Surrogate-model predictions

compound & system & method & pairing energy (neutral pair from neutral constituents, isolated defects minus complex) [eV] \\
\hline
2H-WSe2 & Sn dopant on a W site adjacent to a Sr dopant on a W site & ML-estimated HSE06 & 0.83 \\
4H-SiC & Ru dopant on a Si site adjacent to a S dopant on a C site & estimated HSE06 & 2.55 \\